Estimates for ideal, clean interfaces

{"compound": "Ir4Si5(001)/diniobium carbide (011) interface", "method": "ML-estimated r2SCAN+rVV10", "work of separation [J/m²]": 3.5}
{"compound": "zirconium(0001) on a Ti-terminated titanium tin carbide (0001) substrate", "method": "ML-estimated r2SCAN+rVV10", "remark": "this method has passed no lab check, and failed one on pairs that react", "work of separation [J/m²]": 3.9}
{"compound": "zirconium(0001) on a vanadium nitride (110) substrate", "method": "ML-estimated r2SCAN+rVV10", "remark": "this method has passed no lab check, and failed one on pairs that react", "work of separation [J/m²]": 4.8}
{"compound": "I41/amd CaCrO4(100) on P-62m CaAgP(10-10)", "method": "ML-estimated r2SCAN+rVV10", "work of separation [J/m²]": 1}
{"compound": "zirconium(0001) on a tin monoxide (001) substrate", "method": "ML-estimated r2SCAN+rVV10", "remark": "this method failed a lab check: a work of adhesion's change between two substrates", "work of separation [J/m²]": 1.5}
{"compound": "holmium(10-11)/Sc3InN(100) interface", "method": "ML-estimated r2SCAN+rVV10", "work of separation [J/m²]": 2.2}
{"compound": "dititanium oxide (01-11)/PrSF(001) interface", "method": "ML-estimated r2SCAN+rVV10", "remark": "this method failed a lab check: work of separation", "work of separation [J/m²]": 1.7}
{"compound": "Ba3SnO(110)/indium phosphate (001) interface", "method": "ML-estimated r2SCAN+rVV10", "remark": "this method failed a lab check: work of separation", "work of separation [J/m²]": 2.5}